Machine-learning estimates, not calculations

1. argutite (GeO2), complex of K at the Ge position and Sn at the Ge position (K_Ge–Sn_Ge): ML-estimated HSE06 (remark: shallow levels aren't counted) (+2/+1) thermodynamic transition level above the valence band edge 0.21 eV
2. HfZrO4 (Pc), K on Zr's site next to Sr on Hf's site, an ordered alloy: ML-estimated HSE06 (remark: shallow levels aren't counted) (+1/−1) thermodynamic transition level above the valence band edge 1.05 eV
3. HfO2 (Pca21), N on O's site next to Sn on Hf's site: ML-HSE06 (remark: shallow levels aren't counted) (+3/+2) thermodynamic transition level above the valence band edge 1.73 eV
4. antiferrodistortive SrTiO3, complex of Be at the Sr position and an interstitial F atom (Be_Sr–F_i): surrogate HSE06 (remark: shallow levels aren't counted) (0/−1) thermodynamic transition level above the valence band edge 0.84 eV